Approximate values from a learned model:

[ML-r²SCAN] ZrO2 covered by crystalline Ni3Ta, with 2 O/nm² at the interface (remark: a learned potential made the glass): unrelaxed work of separation = 3.54 J/m²
[ML-r2SCAN+rVV10] MgGeP2 in I-42d, (110) surface: ionization energy = 5.67 eV
[ML-r2SCAN+rVV10] monolayer MoS2 on PtTe2: unrelaxed work of separation = 0.28 J/m²
[ML-HSE06+SOC] interface of ZnCdS (Zn content 62.5%) with GaAsSb (Sb content 25%) (substrate: Ge(110)) (remark: this method failed a lab check): electron barrier from the first layer into the second = 0.27 eV